Formula & Symmetry & System & Method & Remark & Result \\
\hline
(0001)-oriented Pt1 Sn2 Te3 surface & P$\bar{3}$m1 & - & ML-r²SCAN+rVV10 & - & workfunction 4.52 eV \\
Sb(0001) on top of TiO2-terminated BaTiO$_{3}$(001) & - & - & ML-r²SCAN+rVV10 with HSE06 band edges & - & barrier height Φ$_{Bn}$ 0.55 eV \\
LiI(100) [Fm$\bar{3}$m] grown on TaB(010) [Cmcm] & - & - & ML-r²SCAN+rVV10 & this method failed a lab check & work of separation 1.32 J/m2 \\
Pnma MoGe2(100) on P21 HfZrO4(10-2) [ferroelectric hafnia (210)] & - & - & ML-r²SCAN+rVV10 with HSE06 band edges & this method failed a lab check & barrier height Φ$_{Bn}$ 1.93 eV \\
amorphous Ti$_{0.45}$Si$_{0.43}$Y$_{0.12}$O$_{x}$ & - & - & ML-r²SCAN+rVV10 & a learned potential made the glass & Young's modulus (Y) 87 GPa \\
YGe on CdZnTe2(110) & - & - & ML-r²SCAN with HSE06 band edges & this method failed a lab check & barrier height Φ$_{Bn}$ 0.31 eV \\
KYSiC2O8 & Cm & (010) surface & ML-r²SCAN & - & ionization potential (IP) 6.09 eV \\
scandia & Pnma & Mg dopant on a Sc site ($\mathrm{Mg_{Sc}}$), defect formation energy minimized over growth conditions & ML-r²SCAN with HSE06 band edges & further charges may be stable & defect formation energy with E$_{F}$ halfway between the VBM and CBM 0.41 eV \\
GdGaO$_{3}$(001) [Pnma] grown on Si(110) [Fd$\bar{3}$m], fit 2 & - & - & ML-r²SCAN+rVV10 & this method failed a lab check & work of separation 2.18 J/m2 \\
Cd1 Cu2 Ge1 Te4 & I$\bar{4}$ & - & ML-r²SCAN & - & isotope-pure κ$_{ph}$ at T = 300 K, averaged over directions (BTE, r2SCAN) 5.0 W/(m K) \\
As1 S2 & P2$_{1}$ & Ga dopant on an As site ($\mathrm{Ga_{As}}$) & an ML model of the study of a defect (r²SCAN+rVV10, against HSE06's band edges) & further charges may be stable & ΔE$_{f}$ of the defect at midgap under optimal growth conditions for its formation 1.10 eV \\
SrPb2Hf2S7 & Cmc21 & (100) surface & ML-r²SCAN & - & ionization potential (IP) 5.44 eV \\
As1 Ca1 Ge1 & Cmcm & - & ML-r²SCAN+rVV10 & - & bulk elastic modulus 54 GPa \\
Re$_{3}$Pd/amorphous Al$_{2}$O$_{3}$ stack & - & - & ML-r²SCAN & a learned potential made the glass; this method failed a lab check & WF_eff 4.47 eV \\
YRh$_{5}$/CdTe(001) contact & - & - & ML-r²SCAN & - & interfacial energy -0.29 J/m2 \\
As1 P1 Si1 Zn1 & Cc & vanadium dopant on a Zn site & ML-r²SCAN with HSE06 band edges & further charges may be stable & (+/0) donor level above the valence band 0.83 eV \\
(130)-oriented Hf2 Sb4 Ti1 surface & Cmcm & - & ML-r²SCAN & - & γ$_{surf}$ 0.72 J/m2 \\
Ge2 Si2 Sr3 Te1 & I$\bar{4}$2m & - & ML-r²SCAN+rVV10 & - & bulk elastic modulus 38.9 GPa \\
Hf11Ti10In3N14 & Pm & - & ML-GGA-PBEsol & - & rigidity modulus 115 GPa \\
crystalline Zr$_{3}$NbN$_{4}$/amorphous HfSiO$_{4}$ stack & - & - & ML-r²SCAN & a learned potential made the glass & unrelaxed W$_{ad}$ 1.37 J/m2 \\
NiFe$_{2}$O$_{4}$(100) [Imma] [spinel (110)] grown on FeP$_{2}$(101) [Pnnm] & - & - & ML-r²SCAN+rVV10 & this method failed a lab check & work of separation 2.39 J/m2 \\
Cd1 Co1 Rb1 Se2 & Cmme & - & ML-r²SCAN+rVV10 & - & hole effective mass m$_{h}$* 2.64 m_e \\
AgMg(110) on top of HfSi$_{2}$(111) & - & - & ML-r²SCAN+rVV10 & this method failed a lab check & work of separation 1.80 J/m2 \\
amorphous Zr$_{0.58}$B$_{0.29}$Lu$_{0.08}$Ni$_{0.05}$ & - & - & ML-r²SCAN & a learned potential made the glass; the modulus is about 15% above a fully relaxed glass's & Young's modulus (Y) 101 GPa \\
La5Ge4 & C2/m & La and Ge on each other's sites, charge: 0 & ML-r²SCAN & - & total energy change on exchanging the positions of two nearby atoms 3.15 eV \\
Cr2 O8 Pa1 Zn1 & P2/c & - & ML-PBEsol+U & - & static ε$_{r}$ 26.5 \\
(103)-oriented Au1 In1 Pt2 surface & P4/mmm & - & an ML model of the study of adsorption in HSE06 (starting from r²SCAN's structures) & - & CO adsorption energy (HSE06) -1.57 eV \\
solid solution of carbon in aluminum at a temperature of 700 K & - & - & ML-r²SCAN & - & free energy of solute segregation to grain boundaries -0.46 eV \\
Ba$_{0.5}$Pb$_{0.5}$TiO$_{3}$–LaGaO$_{3}$ heterointerface, pseudomorphic on PbHfO$_{3}$(001) & - & - & an ML model of a dielectric-dependent hybrid+SOC & this method failed a lab check & E$_{v}$(Ba$_{0.5}$Pb$_{0.5}$TiO$_{3}$) - E$_{v}$(LaGaO$_{3}$) 0.75 eV \\
P21/c TaON(100) on Cmc21 Zn2PN3(100) & - & - & ML-r²SCAN+rVV10 & this method failed a lab check & work of separation 1.75 J/m2 \\
Bi3 F17 Sr4 & P1 & - & ML-r²SCAN & - & conduction-band effective mass 2.8 m_e \\
amorphous Si53Hf47 oxynitride with 31% N & - & - & ML-r²SCAN+rVV10 & a learned potential made the glass & mass density (ρ) 6.04 g/cm^3 \\